Surrogate-model predictions

monoclinic HfO2 (P21/c), first-neighbour pair formed by substitutional W on the Hf site and a single B atom replacing Hf
functional: ML-predicted HSE06
remark: shallow levels aren't counted
+1/0 charge-state transition energy above the VBM: 3.23 eV

sapphire (Al2O3), C-on-O substitution next to the Ba-on-Al substitution
functional: estimated HSE06
remark: shallow levels aren't counted
ε(+1/-1) referenced to the valence band edge: 4.03 eV

wurtzite AlN, vacancy of N next to interstitial Li
functional: ML-predicted HSE06
remark: shallow levels aren't counted
-1/-2 ionization level above the VBM: 5.51 eV